A fitted model's guesses for possibly hypothetical materials (not calculations).

When Ti4Cd3Cs [I4/mmm] is calculated with ML-DFT-PBEsol, the phonon-limited resistivity at 300 K is 75 μΩ cm. When Sc3In3Bi2Sb3Pd [R3m] is calculated with ML-PBEsol + SOC, the phonon-limited resistivity at 300 K is 60 μΩ cm. When Ti2PS [R-3m] is calculated with ML-DFT-r2SCAN, the phonon-limited resistivity at 300 K is 36.3 μΩ cm. When LaCo2Ga9 [P4mm] is calculated with ML-DFT-r2SCAN, the phonon-limited resistivity at 300 K is 33.6 μΩ cm. When SrAgIn5 [P4/mmm] is calculated with ML-DFT-r2SCAN, the phonon-limited resistivity at 300 K is 19.7 μΩ cm. We ran ML-PBEsol + SOC on Sr2Pt4Al5 [Fmmm] and found that its phonon-limited resistivity at 300 K is 34.7 μΩ cm. When Sn2CN [P4/mmm] is calculated with ML-DFT-r2SCAN, the phonon-limited resistivity at 300 K is 15.4 μΩ cm. When Sc4P2Se [Cmce] is calculated with ML-DFT-PBEsol, the phonon-limited resistivity at 300 K is 56 μΩ cm.